These calculated values have been blurred a little, so none is exact

Formula, Symmetry, System, Theory, Remark, Result
monoclinic hafnium oxide, -, (In_{Hf}–Sc_{Hf}) defect complex, approximate HSE06, the host may rearrange around In_Hf–Sc_Hf(+1); the host may rearrange around In_Hf(+1), binding energy (positive if they attract) (In_Hf(+1) + Sc_Hf(0) → In_Hf–Sc_Hf(+1)) 0.34 eV
IGZO, P2/m, "(Al_{Zn}–N_{O}) defect complex, ordered alloy structure", approximate HSE06, -, transition level above valence band (+1/0) 1.61 eV